Values estimated by a neural network for materials that may not exist (not simulated directly):

Calculations on ZnBeCa2Cs4Cl12 (space group C2/m) with ML-DFT-r2SCAN yield a shear modulus of 10 GPa.

Calculations on Au3PtAl8La (space group P3m1) with ML-DFT-r2SCAN yield a shear modulus of 61 GPa.

Calculations on Ni7Ti8GeC8 (space group Cm) with ML-DFT-r2SCAN yield a shear modulus of 116 GPa.

Calculations on Hf2RbTl3O6 (space group P-1) with ML-DFT-r2SCAN yield a shear modulus of 18 GPa.

Calculations on Mg5In4Bi (space group P4/mmm) with ML-DFT-r2SCAN yield a shear modulus of 11 GPa.

Calculations on Nb3Ca2Sb2N6 (space group Cmmm) with ML-DFT-r2SCAN yield a shear modulus of 44 GPa.

With ML-DFT-r2SCAN, we obtain for ScPd6Sb4 (space group P-6m2) a shear modulus of 20 GPa.

Calculations on Sr6PbO8 (space group Fm-3m) with ML-DFT-r2SCAN yield a shear modulus of 51 GPa.

With ML-DFT-r2SCAN, we obtain for Al7Ru8Mg (space group Pm-3m) a shear modulus of 112 GPa.

Calculations on magnesium stannide (Mg2Sn) (space group Pnma) with ML-DFT-r2SCAN yield a shear modulus of 18 GPa.

With ML-DFT-r2SCAN, we obtain for CuZr2Zn6 (space group P6/mmm) a shear modulus of 66 GPa.

Calculations on PdNi2Ca2 (space group Immm) with ML-DFT-r2SCAN yield a shear modulus of 32 GPa.

With ML-DFT-r2SCAN, we obtain for Nb9Ta14Si3 (space group P4mm) a shear modulus of 58 GPa.

Calculations on Cd8Te2Se4SO (space group Pma2) with ML-r²SCAN+rVV10 yield a shear modulus of 14 GPa.

With ML-DFT-r2SCAN, we obtain for Pd4Sb3S2 (space group R-3m) a shear modulus of 20 GPa.

Calculations on Al9CuHf2 (space group P4/mmm) with ML-DFT-r2SCAN yield a shear modulus of 60 GPa.

With ML-DFT-r2SCAN, we obtain for Cu4SbAs9Pd2Au8 (space group I-4) a shear modulus of 21 GPa.

With ML-r²SCAN+rVV10, we obtain for GaFe2Cu3Si2Ru2 (space group P4mm) a shear modulus of 83 GPa.

With ML-DFT-PBEsol, we obtain for Ca2Nb3Co2P2C2 (space group C2/m) a shear modulus of 78 GPa.

Calculations on Os3TcTi4 (space group R-3) with ML-DFT-r2SCAN yield a shear modulus of 128 GPa.

With ML-r²SCAN+rVV10, we obtain for SrAu2Se2 (space group I41/amd) a shear modulus of 11 GPa.

With ML-DFT-r2SCAN, we obtain for Hg3Rb4K8P6 (space group P1) a shear modulus of 8 GPa.

With ML-DFT-PBEsol, we obtain for ordered Rb0.875Na0.125Si (space group P-1) a shear modulus of 7 GPa.

With ML-DFT-r2SCAN, we obtain for ScNi4S2 (space group P42/mnm) a shear modulus of 63 GPa.

With ML-DFT-r2SCAN, we obtain for HgMg8Ba3 (space group R3m) a shear modulus of 13 GPa.

With ML-DFT-r2SCAN, we obtain for Zn7GeRuMo15O56 (space group P1) a shear modulus of 19 GPa.

Calculations on MnLaB2O6 (space group Cmmm) with ML-DFT-r2SCAN yield a shear modulus of 61 GPa.

Calculations on Mg2Pd13 (space group P-1) with ML-DFT-r2SCAN yield a shear modulus of 50 GPa.

Calculations on SnFeNiAgO5 (space group Cmc21) with ML-r²SCAN+U yield a shear modulus of 42 GPa.

With ML-DFT-r2SCAN, we obtain for Sn7Co2Ca6 (space group C2/m) a shear modulus of 30 GPa.

With ML-DFT-r2SCAN, we obtain for ZnMg2Nb (space group R-3m) a shear modulus of 41 GPa.

With ML-DFT-r2SCAN, we obtain for CaZnIn6SeO11 (space group I4) a shear modulus of 47 GPa.